At the ML-DFT (r2SCAN) level, a neutral Va_Ba center in Ba4 Ga2 Ge7 Hf6 in Fmmm (Ba-rich regime) shows a formation energy E_f of 2.64 eV. According to ML-DFT (r2SCAN), a neutral Va_Y center in Au5 Ga3 Y2 in Cc (Y-rich regime) has a formation energy E_f of 3.31 eV. At the ML-r2SCAN+rVV10 level, a neutral Va_Li center in Al1 Li1 S3 Zn1 in Cmc21 (Li-rich regime) shows a formation energy E_f of 4.06 eV. At the ML-r2SCAN+rVV10 level, a neutral Se vacancy in CsTaMo3Se6S2 in P-6m2 (Se-rich) shows a formation energy E_f of 2.97 eV. According to ML-r2SCAN+rVV10, a neutral Va_I center in Bi2 I8 K1 Sb1 Sr2 in Cm (I-rich regime) has a formation energy E_f of 2.11 eV. According to ML-DFT (r2SCAN), a neutral Va_Ga center in Ga1 P1 Si6 in R3m (Ga-rich regime) has a formation energy E_f of 3.54 eV. According to ML-DFT (r2SCAN), a neutral Va_O center in O11 Ta2 W2 in P21/c (O-rich regime) has a formation energy E_f of 4.40 eV. At the ML-DFT (r2SCAN) level, a neutral Va_O center in Ag2 Gd3 O12 Ru2 Sr1 in P1 (O-rich regime) shows a formation energy E_f of 1.90 eV. According to ML-r2SCAN+rVV10, a neutral Va_Ce center in Ca3 Ce5 Li4 P10 in I41/amd (Ce-rich regime) has a formation energy E_f of 6.64 eV. At the ML-DFT (r2SCAN) level, a neutral Mn vacancy in MnCo3Ga4 in P4/mmm (Mn-rich) shows a formation energy E_f of 0.43 eV. At the ML-r2SCAN+rVV10 level, a neutral Va_S center in Be1 Ga2 S4 in I-4 (S-rich regime) shows a formation energy E_f of 3.02 eV. At the ML-hybrid DFT (HSE06) level, a neutral O vacancy in RbNbSeO6 in P4122 (O-rich) shows a formation energy E_f of 1.39 eV.